ML estimates for real and hypothetical materials (not simulated directly)

Calculations on Sr3ScMn4O12 (P-42m) with ML-r2SCAN+U yield an rms electron group velocity at EF of 5.8 ×10⁵ m/s.